Approximate values from a learned model for known or invented materials

According to ML-HSE06 + spin-orbit coupling, Al0.75Ga0.25N/In0.125Al0.875N on Mg0.25Zn0.75O(0001) (remark: this method failed a lab check) has a barrier height for holes going from Al₀.₇₅Ga₀.₂₅N to In₀.₁₂₅Al₀.₈₇₅N of 0.06 eV.

At the ML-HSE06 + spin-orbit coupling level, the InGaP (In content 50%)–AlAsP (P content 6.25%) heterointerface (substrate: GaP(110)) (remark: this method failed a lab check) shows a barrier height for holes going from In₀.₅Ga₀.₅P to AlAs₀.₉₃₇₅P₀.₀₆₂₅ of 0.13 eV.